Q: What does ML-r2SCAN+rVV10 give for Cr1 O6 Ti1 W1 (P4<sub>2</sub>nm)?
A: The valence-band hole effective mass is 3.13 m0.

Q: What does ML-DFT-r2SCAN give for amorphous Sb36Se60Ba4 (remark: a learned potential made the glass)?
A: The static k value is 28.3.

Q: What does ML-r2SCAN on a learned potential's paths give for V<sub>O</sub> migration in C3 Li1 O2 Ta2 Zr2 (R-3m) (path: the easiest)?
A: The migration energy is 2.34 eV.

Task: estimate the ML-HSE06 + spin-orbit coupling result for the interface of GaN with In<sub>0.1875</sub>Al<sub>0.1875</sub>Ga<sub>0.625</sub>N, (0001) orientation, at the in-plane lattice constant of Al<sub>0.0625</sub>Ga<sub>0.9375</sub>N (remark: this method failed a lab check).
Answer: barrier height for electrons going from GaN to In<sub>0.1875</sub>Al<sub>0.1875</sub>Ga<sub>0.625</sub>N -0.31 eV

Q: What does ML-DFT-r2SCAN give for the (001) surface of In5GeTe4 (I4/m)?
A: The workfunction is 4.33 eV.

Task: estimate the ML-DFT-r2SCAN result for Ga1 In1 Ir1 O6 (P-31c).
Answer: CBM effective mass 1.95 m0

Q: What does ML-r2SCAN+rVV10 give for Cu1 Ga2 Rh1 S5 (Pc)?
A: The static k value is 11.3.

Q: What does ML-r2SCAN+rVV10 with HSE06 band edges give for I4/mmm TiAl3(101) on F-43m ZnS(100), fit 2 (remark: this method failed a lab check)?
A: The electron injection barrier is 1.59 eV.

Q: What does an ML model of a dielectric-dependent hybrid + spin-orbit coupling give for SrSn0.25Ti0.75O3/Ba0.5Sr0.5Sn0.25Ti0.75O3 on Ba0.5Sr0.5Sn0.25Ge0.75O3(001) (remark: this method failed a lab check)?
A: The barrier height for holes going from SrSn<sub>0.25</sub>Ti<sub>0.75</sub>O<sub>3</sub> to Ba<sub>0.5</sub>Sr<sub>0.5</sub>Sn<sub>0.25</sub>Ti<sub>0.75</sub>O<sub>3</sub> is -0.01 eV.

Task: estimate the ML-r2SCAN+rVV10 result for glassy La<sub>5</sub>Sb<sub>41</sub>Te<sub>46</sub>Se<sub>8</sub> (at.%) (remark: a learned potential made the glass).
Answer: tensile modulus 21.8 GPa

Q: What does ML-PBE0 give for Ac1 O6 Rh1 Sr1 Ti1 (P2<sub>1</sub>/m)?
A: The high-frequency dielectric constant ε<sub>∞</sub> is 5.64.

Q: What does ML-DFT-HSE06 give for Al2 O8 Sr1 Ti2 (P-3)?
A: The high-frequency dielectric constant ε<sub>∞</sub> is 2.75.

Q: What does an ML model of the study of adsorption in HSE06 (starting from r2SCAN's structures) give for the (10-17) surface of PrGdO2 (R-3m)?
A: The energy of adsorption of OH from the Heyd–Scuseria–Ernzerhof (HSE06) functional is -2.22 eV.

Q: What does ML-DFT-r2SCAN give for Ca1 Ge2 N2 (Amm2)?
A: The shear modulus is 54 GPa.

Task: estimate the ML-r2SCAN+rVV10 result for Al1 As2 N2 Na7 Rb2 (P-1).
Answer: formation energy per atom -0.42 eV per atom

Q: What does ML-r2SCAN+rVV10 give for glassy (Ta<sub>2</sub>O<sub>5</sub>)<sub>0.54</sub>(Ga<sub>2</sub>O<sub>3</sub>)<sub>0.31</sub>(Al<sub>2</sub>O<sub>3</sub>)<sub>0.15</sub> (remark: a learned potential made the glass)?
A: The formation energy relative to the pure elements is -2.77 eV per atom.

Task: estimate the ML-DFT-r2SCAN result for Lu1 Na3 S18 Sb6 Y2 (P-1).
Answer: ε<sub>∞</sub> (r2SCAN) 7.37

Task: estimate the ML-r2SCAN with HSE06 band edges result for an Ag-on-Zn substitution in O3 Sn1 Zn1 (R-3) (under the most favorable growth conditions for the defect) (remark: further charges may be stable).
Answer: midgap formation energy 1.74 eV

Task: estimate the ML-DFT-r2SCAN result for Al1 Fe6 Sn2 (P-3m1).
Answer: shear modulus 43.3 GPa

Q: What does ML-DFT-HSE06 give for ordered Cs<sub>0.2</sub>K<sub>0.8</sub>AlHfO<sub>4</sub> (P-4) (remark: without LO-TO splitting)?
A: The highest Γ-point phonon frequency is 945 cm^-1.

Q: What does ML-DFT-r2SCAN give for Hf2Zr2TiC3Pd2 (P-3m1)?
A: The predicted energy band gap is 0.00 eV.

Q: What does ML-r2SCAN+rVV10 give for the (01-1) surface of Fe2Mo2WSe9 (P-1)?
A: The ionisation energy is 5.23 eV.

Q: What does ML-DFT-HSE06 give for Hf1 O8 P2 Sr1 (P-3m1)?
A: The predicted energy band gap is 6.01 eV.

Task: estimate the ML-r2SCAN+rVV10 with HSE06 band edges result for P63/mmc Re(0001) on 4H SiC(11-20) (remark: this method failed a lab check).
Answer: electron injection barrier 1.51 eV

Q: What does an ML model of a dielectric-dependent hybrid + spin-orbit coupling give for β-Al0.75In0.5Ga0.75O3/β-AlIn0.5Ga0.5O3 on β-Ga2O3(001) (remark: this method failed a lab check)?
A: The barrier height for electrons going from β-Al<sub>0.75</sub>In<sub>0.5</sub>Ga<sub>0.75</sub>O<sub>3</sub> to β-AlIn<sub>0.5</sub>Ga<sub>0.5</sub>O<sub>3</sub> is 0.08 eV.

Task: estimate the ML-HSE06 + spin-orbit coupling result for Ge/ZnSe0.8125Te0.1875 on GaAs(110) (remark: this method failed a lab check).
Answer: barrier height for holes going from Ge to ZnSe<sub>0.8125</sub>Te<sub>0.1875</sub> 1.20 eV

Q: What does ML-r2SCAN+U give for a neutral O monovacancy in Ca2 Mn6 O33 Sb16 (P1) (O-rich conditions)?
A: The defect formation enthalpy ΔH<sub>f</sub> is 1.93 eV.

Q: What does ML-r2SCAN with HSE06 band edges give for HfAl<sub>3</sub> on diamond(001) (remark: this method failed a lab check)?
A: The electron injection barrier is 4.14 eV.

Q: What does ML-r2SCAN+rVV10 give for amorphous Zr82Y18 oxynitride with 50% N (remark: a learned potential made the glass)?
A: The formation energy relative to the pure elements is -2.65 eV per atom.

Task: estimate the ML-HSE06 + spin-orbit coupling result for the interface of In<sub>0.1875</sub>Al<sub>0.8125</sub>As<sub>0.25</sub>Sb<sub>0.75</sub> with In<sub>0.625</sub>Al<sub>0.25</sub>Ga<sub>0.125</sub>Sb, (001) orientation, at the in-plane lattice constant of GaSb (remark: this method failed a lab check).
Answer: barrier height for holes going from In<sub>0.1875</sub>Al<sub>0.8125</sub>As<sub>0.25</sub>Sb<sub>0.75</sub> to In<sub>0.625</sub>Al<sub>0.25</sub>Ga<sub>0.125</sub>Sb -0.55 eV

Task: estimate the ML-DFT-r2SCAN result for HfNiMn2 (P4/mmm).
Answer: bulk modulus 115 GPa

Q: What does ML-DFT-r2SCAN give for one antimony and one palladium atom with their lattice sites swapped in O6 Pd1 Sb2 (P-31m) (charge: 0)?
A: The defect formation energy E<sub>form</sub> of a closely spaced antisite pair is 3.06 eV.